Estimates from a network trained on simulations (not first-principles results):

ML-DFT (r2SCAN) predicts that Cr3GaN2 in P63/mmc, no. 194 has a density of 6.6 g cm⁻³.

ML-r2SCAN+U predicts that AlMoO(PO4)2 in P4/ncc, no. 130 has a T_MFA of 2.4 K.

ML-DFT (r2SCAN) gives Ag6InGa in Pmm2, no. 25 a colour parameter L* of 89.

ML-DFT (r2SCAN) gives RbAg3Ir2O6 in C2/m, no. 12 a universal elastic anisotropy index of 4.

ML-DFT (r2SCAN) predicts that Ag2GaSe2S in Cc, no. 9 has a reflectance (λ = 550 nm) of 14 %.

ML-r2SCAN+U gives PdCr2F8 in I-42m (at 300 K) a wave-like tunneling share of κL in percent of 10.

ML-DFT (r2SCAN) gives Au3Si2As2 in C2/m, no. 12 a smallest eigenvalue of the unscreened plasma frequency tensor of 2.4 eV.

ML-DFT (r2SCAN) predicts that Sc2AuRu in Amm2, no. 38 has an elastic stiffness C66 of 54 GPa.